Approximate values from a learned model for materials that may not exist:

[ML-r2SCAN with HSE06 band edges] YBiO3 (space group #161), F replacing O (F_O), optimal growth conditions for forming the defect (remark: further charges may be stable): defect formation energy at mid-gap = 0.37 eV
[ML-r2SCANh] KN3 (potassium azide) (space group #140) (remark: without LO-TO splitting): highest optical phonon frequency at Γ = 2135 cm-1
[ML-r2SCAN+rVV10] KSn2Te8P2Ir (space group #1): electron band mass = 0.51 m₀
[ML-r2SCAN+rVV10 with HSE06 band edges] rutile-structured TiO2(101)/Cu3Au(111) interface: n-type SBH = 0.44 eV